# A fitted model's guesses for known or invented materials (not first-principles results)

amorphous 71.8GeO2·17.3Y2O3·10.9Al2O3 by an ML model of a learned potential → density 3.99 g/cm³
ScNiSb in #216, Ge_Sb by ML-r2SCAN with HSE06 band edges (remark: further charges may be stable) → transition level above valence band (0/-1) 0.01 eV
Ba2AcCu2GaO7 in #46 by ML-r2SCAN → bulk modulus 112 GPa
Y3Nb on top of amorphous Al2O3, with 7 O/nm² at the interface by ML-r2SCAN (remark: a learned potential made the glass; this method failed a lab check) → effective work function 3.13 eV
CaAg(010) on a Ge2Sb2Te5(0001) substrate by ML-r2SCAN+rVV10 (remark: this method failed a lab check) → work of separation 1.07 J/m²
Rh(111) on Mg-ended KMgF3(001) (cubic perovskite structure) by ML-r2SCAN+rVV10 (remark: this method failed a lab check) → work of separation 0.63 J/m²
Ca2NdRuO6 in #7 by ML-r2SCAN+rVV10, quasi-harmonic to first order → mean linear thermal expansion at 300 K by r2SCAN 7.9 10⁻⁶/K
amorphous Se74In16Bi10 oxide by ML-r2SCAN (remark: a learned potential made the glass) → static dielectric constant 11.2
Cu2CdTiTe3Se in #8, V_Te, in the growth environment that most promotes this defect by ML-r2SCAN+rVV10 with HSE06 band edges (remark: further charges may be stable) → formation energy with Fermi level in mid gap 2.70 eV
TaO2(100) on an AlNbO4(001) substrate by ML-r2SCAN+rVV10 (remark: this method failed a lab check) → work of separation 1.23 J/m²
cubic ZnS(110) on a BaCu2Se2(101) substrate by ML-r2SCAN+rVV10 (remark: this method failed a lab check) → work of separation 0.64 J/m²
Y5Ge4Se14 in P1 by ML-r2SCAN and r2SCAN+rVV10 → electronic permittivity 8.2
Sr2ZnO3 in Pnma, Ru on Zn's site by ML-r2SCAN with HSE06 band edges (remark: further charges may be stable) → transition level above valence band (+1/0) 3.04 eV
LaYMgO4 in #57, (101) facet, from the bulk band edges by ML-r2SCAN → ionization energy 4.84 eV
CaPbP2O8 in #6 by ML-r2SCAN+U → bulk modulus 69 GPa
Sc2PdSn in #11 by ML-r2SCAN → plasma frequency 1.72 eV
Ca2MnAs2 in #72, (013) facet, from the bulk band edges by ML-r2SCAN → ionization energy 3.36 eV
crystalline WNb on top of amorphous HfO2, with 2 O/nm² at the interface by ML-r2SCAN (remark: a learned potential made the glass; this method failed a lab check) → effective work function 3.94 eV
Ti3Si on top of amorphous ZrO2 by ML-r2SCAN (remark: a learned potential made the glass; this method failed a lab check) → effective work function 3.78 eV
cobalt oxyfluoride in #2 by ML-r2SCAN+U+rVV10 → shear modulus 58 GPa
Cr40As3Se9 in #176, (10-10) facet by ML-r2SCAN+rVV10 → work function 4.20 eV
Fm-3m Xe(110) on Pnma SnS(100) by ML-r2SCAN+rVV10 with HSE06 band edges → valence offset (film less substrate) -3.38 eV
Cr4C3N in #221 by ML-vdW-DF-cx → formation energy -0.04 eV per atom
CaIrO3 in R3 by ML-HSE06 → electronic permittivity 8.7